Machine-learning estimates, not calculations

diamond, Be on C's site next to interstitial Li
functional: surrogate HSE06
energy released by the reaction Be_C(-1) + Li_i(+1) → Be_C–Li_i(0): 2.87 eV

InGaZnO4 in P2/m, Re on the In sublattice next to Mg substituting for In, an ordered alloy
functional: surrogate HSE06
binding energy of the +1 complex: 0.73 eV